# Surrogate-model predictions for real and hypothetical materials

[ML-r2SCAN] Na3BiO6 in R-3, #148: G-modulus = 26.6 GPa
[ML-r2SCAN] Nb4CuSiC2 in P-6m2, #187: plasma energy = 3.33 eV
[ML-r²SCAN with HSE06 band edges] Si(001)/FeB4 interface (remark: this method failed a lab check): Schottky barrier Φn = 0.48 eV
[ML-r²SCANh] ordered CaCd0.5Zn0.5Ti2O6 in Pmmn, #59 (remark: without LO-TO splitting): highest phonon wavenumber at q = 0 (without LO–TO splitting) = 837 1/cm
[ML-r2SCAN] BaLu2ZnS5 in I4/mcm, #140, Ba_Lu + Lu_Ba antisite pair, charge: 0: formation energy of a pair of neighbouring anti-site defects = 2.57 eV
[ML-r²SCAN+rVV10 with HSE06 band edges] Pm-3n Nb3Pt(111) on I41/a SrMoO4(001) (remark: this method failed a lab check): Schottky barrier Φn = 0.59 eV
[ML-r²SCAN+rVV10] amorphous Ga51Zn49 oxide (remark: a learned potential made the glass): density (d) = 5.30 g cm⁻³
[ML-r2SCAN] Si(001)/YAu interface, with O segregation: interfacial energy = -0.74 J/m²
[ML-r2SCAN] NaMgAs(100) in F-43m, #216, from the bulk band edges: valence band maximum below the vacuum level = 3.66 eV
[ML-r²SCAN+U+rVV10] Na2MoCl6 in Fm-3m: bulk elastic modulus = 20.2 GPa
[ML-PBEsol] ReZn3(321) in Pm-3n, #223: specific surface energy = 1.74 J/m²
[ML-r²SCAN with HSE06 band edges] Nd10S19 in P42/n, I on S's site (remark: further charges may be stable; 4f levels left out): E(+/0) - E_VBM = 1.22 eV